* ZnGe(BO3)2 in R-3: ML-r2SCAN (remark: without LO-TO splitting) maximum zone-center phonon frequency (no LO-TO splitting) 1239 cm-1
* Ag2ZnGa2S5 in Cm: ML-r2SCAN (remark: without LO-TO splitting) maximum zone-center phonon frequency (no LO-TO splitting) 390 cm-1
* Na4HfGe2W4O20 in C2: ML-r2SCAN (remark: without LO-TO splitting) maximum zone-center phonon frequency (no LO-TO splitting) 962 cm-1
* Ca4HfSbOsO12 in P1: ML-r2SCAN+U (remark: without LO-TO splitting) maximum zone-center phonon frequency (no LO-TO splitting) 830 cm-1
* Ag4PdP2S8 in P-1: ML-r2SCAN+rVV10 (remark: without LO-TO splitting) maximum zone-center phonon frequency (no LO-TO splitting) 572 cm-1
* Y6IrO12 in R-3: ML-r2SCAN (remark: without LO-TO splitting) maximum zone-center phonon frequency (no LO-TO splitting) 713 cm-1
* Ca2Zr2SnO8 in C2/m: ML-r2SCAN (remark: without LO-TO splitting) maximum zone-center phonon frequency (no LO-TO splitting) 657 cm-1
* La6Co2NiGe5S22 in P3: ML-r2SCAN (remark: without LO-TO splitting) maximum zone-center phonon frequency (no LO-TO splitting) 428 cm-1
* CNF in Pmmn: ML-r2SCAN+rVV10 (remark: without LO-TO splitting) maximum zone-center phonon frequency (no LO-TO splitting) 2025 cm-1
* Ba2La2O5 in Ima2: ML-r2SCAN (remark: without LO-TO splitting) maximum zone-center phonon frequency (no LO-TO splitting) 560 cm-1
* Al7O2F17 in C2: ML-r2SCAN+U (remark: without LO-TO splitting) maximum zone-center phonon frequency (no LO-TO splitting) 834 cm-1
* Si3O4 in P-1: ML-r2SCAN (remark: without LO-TO splitting) maximum zone-center phonon frequency (no LO-TO splitting) 1022 cm-1